Machine-learning estimates for real and hypothetical materials (not first-principles results):

Sr2SmCu2TaO8 [I4/mcm] was studied in ML-r2SCAN shifted to the HSE06 gap, where its birefringence at a wavelength of 589 nm equals 0.38. monoclinic O18H24N6NiS4 [#5] was studied in ML-r2SCAN+rVV10 shifted to the HSE06 gap, where its birefringence at a wavelength of 589 nm equals 0.0246. Within ML-r2SCAN shifted to the HSE06 gap, orthorhombic Zn3FeRh2WO10 [#62] is found to have a birefringence at a wavelength of 589 nm of 0.178. triclinic CeRh2O2(PO4)2 [#1] was studied in ML-r2SCAN+U shifted to the HSE06 gap, where its birefringence at a wavelength of 589 nm equals 0.66. triclinic rubidium molybdenum chloride RbMoCl6 [#2] was studied in ML-r2SCAN+U+rVV10 shifted to the HSE06 gap, where its birefringence at a wavelength of 589 nm equals 0.38. rhombohedral TiV3(AsSe4)6 [#146] was studied in ML-r2SCAN+U shifted to the HSE06 gap, where its birefringence at a wavelength of 589 nm equals 0.30. Within ML-r2SCAN shifted to the HSE06 gap+SOC, monoclinic scandium nickel bismuth phosphide Sc2Ni2BiP [#6] is found to have a birefringence at a wavelength of 589 nm of 0.139. Within ML-r2SCAN shifted to the HSE06 gap, Ba5MgAl6S15 [Ama2] is found to have a birefringence at a wavelength of 589 nm of 0.0227.